# Neural-network predictions for materials that may not exist (not simulated directly)

With ML-r²SCAN, we obtain for glassy Al0.68Ga0.32O0.846N0.436 (remark: a learned potential made the glass) a predicted energy gap including band tails of 2.72 eV. With ML-r²SCAN, we obtain for GdYO3(112) surface in Pnma an ionization potential (IP) of 5.79 eV. With ML-r²SCAN, we obtain for Ge and Zr on each other's sites in ZrGe2 in P6222 (charge: 0) a swap energy ΔE_swap for two nearby atoms of 3.53 eV. With ML-r2SCAN+rVV10, we obtain for monoclinic HfZrO4(001) [ferroelectric hafnia (100)]/rhombohedral MgPSe3(0001) (remark: this method failed a lab check) a work of interfacial separation of 0.33 J/m². Calculations on Fe2ThB2 in P6222 with ML-r²SCAN yield a resistivity ρ at 300 K of 63 μΩ cm. With ML-HSE, we obtain for PbFe3(PO4)(SeO4)(OH)6 in R3m a predicted band gap Eg of 3.67 eV. Calculations on a largely disordered Tc3Sr gate electrode on ZrO2 with ML-r²SCAN (remark: a learned potential made the glass; this method failed a lab check) yield a gate electrode EWF of 3.54 eV. With ML-r2SCAN with HSE06 band edges, we obtain for the point defect P_{i} in CaP2H2O7 in C2/c (under the most favorable growth conditions for the defect) (remark: further charges may be stable) a ΔHf (EF = E_VBM + Eg/2) of 5.93 eV. Calculations on MoLaF7 in P21 with ML-r²SCAN yield a hole effective mass mh* of 25.5 m_0. Calculations on the (111) surface of Ba3MoO6 in P21/c with ML-r²SCAN yield an ionization potential (IP) of 4.93 eV. With ML-r²SCAN, we obtain for Mo3TiRb2S6O6 in C2 an electronic contribution to the dielectric constant from r2SCAN of 4.78. With ML-r²SCAN, we obtain for Ru2NbZr3 in P4/mmm a plasma frequency of 4.75 eV. With ML-r²SCAN, we obtain for GaFe2Si in Pm-3m a plasma frequency of 4.96 eV. Calculations on 1L MoS2 contacted by NiSi2(110) with ML-r2SCAN+rVV10 yield an ideal work of separation (unrelaxed) of 0.37 J/m². Calculations on Hf4Li2Sb4ON in P2/m with ML-r²SCAN yield a bulk modulus B of 56 GPa. Calculations on bilayer NiSeO3 with ML-r2SCAN+rVV10 (remark: this method failed a lab check) yield an interlayer separation energy of 0.344 J/m².